- Yb(110) [Fm-3m]/Ba3V2O8(0001) [R-3m] interface: ML-r2SCAN+rVV10 (remark: this method failed a lab check) separation work 1.07 J m⁻²
- RbSmS2(0001) [R-3m]/CsCuO(110) [Cmcm] interface: ML-r2SCAN+rVV10 (remark: this method failed a lab check) separation work 0.59 J m⁻²
- FeNi(101) [P4/mmm]/BiOF(001) [P4/nmm] interface: ML-r2SCAN+rVV10 (remark: this method failed a lab check) separation work 0.80 J m⁻²
- YPt2(111) [Fd-3m]/BaTiO3(100) [Amm2] interface: ML-r2SCAN+rVV10 (remark: this method failed a lab check) separation work 2.84 J m⁻²
- P42/mnm MgF2(100) on P42/nmc HfSe2(100), fit 2: ML-r2SCAN+rVV10 (remark: this method failed a lab check) separation work 0.40 J m⁻²
- Ta(100) [Im-3m]/Sr2Nb5O9(001) [P4/mmm] interface: ML-r2SCAN+rVV10 (remark: this method failed a lab check) separation work 2.44 J m⁻²
- Zr5Al3C(10-10) [P6_3/mcm]/CuAu(101) [P4/mmm] interface: ML-r2SCAN+rVV10 (remark: this method failed a lab check) separation work 3.12 J m⁻²
- ZnSe(110) [F-43m]/Mg4Nb2O9(0001) [P-3c1] interface: ML-r2SCAN+rVV10 (remark: this method failed a lab check) separation work 0.46 J m⁻²
- TaN(100) [Fm-3m]/BaTiO3(11-20) [R3m] interface: ML-r2SCAN+rVV10 (remark: this method failed a lab check) separation work 1.81 J m⁻²
- Pm-3m Rb3AuO(110) on P-1 In4Sn3O12(001): ML-r2SCAN+rVV10 (remark: this method failed a lab check) separation work 1.17 J m⁻²
- In4Sn3O12(001) [P-1]/SnO2(110) [P4_2/mnm] interface: ML-r2SCAN+rVV10 (remark: this method failed a lab check) separation work 1.70 J m⁻²
- Zr5Te4(110) [I4/m]/GeTe(11-20) [R3m] interface: ML-r2SCAN+rVV10 (remark: this method failed a lab check) separation work 0.70 J m⁻²